{"compound": "CaHf2Rh5", "space_group": "I4/mmm", "method": "ML-DFT (r2SCAN)", "reflectance (550 nm) [%]": 55.3}
{"compound": "Ga3Sc3Si", "space_group": "Imm2", "method": "ML-DFT (r2SCAN)", "reflectance (550 nm) [%]": 46.2}
{"compound": "Ba2Pt3Si4", "space_group": "Cmce", "method": "ML-DFT (r2SCAN)", "reflectance (550 nm) [%]": 47.1}
{"compound": "Al3Ge2Th", "space_group": "P6/mmm", "method": "ML-DFT (r2SCAN)", "reflectance (550 nm) [%]": 67.3}
{"compound": "Sr2Pt", "space_group": "Pnma", "method": "ML-DFT (r2SCAN)", "reflectance (550 nm) [%]": 50.5}
{"compound": "As3Pd8Se4V5Y2", "space_group": "Cccm", "method": "ML-DFT (r2SCAN)", "reflectance (550 nm) [%]": 44.9}
{"compound": "Ge2MgPr2", "space_group": "P4/mbm", "method": "ML-DFT (r2SCAN)", "reflectance (550 nm) [%]": 49.1}
{"compound": "AgCu4Fe9Ga6Pd7", "space_group": "P-3m1", "method": "ML-DFT (r2SCAN)", "reflectance (550 nm) [%]": 54.4}